formula & space group & method & estimated band-gap energy [eV] \\
\hline
GeHfLiNaO$_5$ & P2$_1$ & ML-DFT-HSE06 & 5.49 \\
MgO$_{32}$Si$_{16}$ & P2/m & ML-DFT-HSE06 & 3.00 \\
Al$_2$Mg$_6$O$_7$S$_7$Sb$_2$ & P1 & ML-DFT-HSE06 & 2.97 \\
Sc7InGa8As16 & Pmc21 & ML-DFT-HSE06 & 0.97 \\
CdSe$_3$Zn$_2$ & Imm2 & ML-DFT-HSE06 & 2.02 \\
Ga$_2$MgMn$_2$O$_8$Zn & I4$_1$/amd & ML-DFT-HSE06 & 2.62 \\
Ga$_2$O$_8$Si$_2$Sr feldspar & - & ML-DFT-HSE06 & 5.92 \\
Br$_6$InMnSn & P312 & ML-DFT-HSE06 & 1.48 \\
AsCuS$_6$Se$_2$Si$_3$ & P3 & ML-HSE06+D3 & 2.26 \\
CaLaMnO$_6$Sn & P1 & ML-DFT-HSE06 & 2.37 \\
BaGe$_2$HgI$_8$ & R-3m & ML-DFT-HSE06 & 2.07 \\
InCrS2 & P63/mmc & ML-GW (G0W0@HSE06) & 0.90 \\
AgAlMg$_2$Te$_4$ & I-42m & ML-DFT-HSE06 & 2.69 \\
BaBeHfN3 & P21/m & ML-DFT-HSE06 & 0.00 \\
F$_6$InLiMg & P312 & ML-DFT-HSE06 & 7.62 \\
Cr$_2$F$_8$Zn & P-43m & ML-GW (G0W0@r2SCAN) & 5.94 \\
H$_{16}$Mg$_{12}$N$_2$OS & P-1 & ML-DFT-HSE06 & 4.26 \\
IrNaO$_4$Zn$_2$ & P-3m1 & ML-DFT-HSE06 & 2.17 \\
CrGe$_8$O$_{48}$Si$_8$Ta$_{15}$ & P2$_1$ & ML-DFT-HSE06 & 1.34 \\
Be4MnO5 & Pmn21 & ML-DFT-HSE06 & 4.68 \\
Ag$_2$AsI$_6$K & Pnn2 & ML-DFT-HSE06 & 2.18 \\
Bi$_3$Se$_7$Ta & P-1 & ML-GW (G0W0@r2SCAN) & 1.05 \\
AlGaSb$_2$ & Pna2$_1$ & ML-DFT-HSE06 & 1.23 \\
Ag$_3$O$_2$Zn & P-3m1 & ML-DFT-HSE06 & 0.00 \\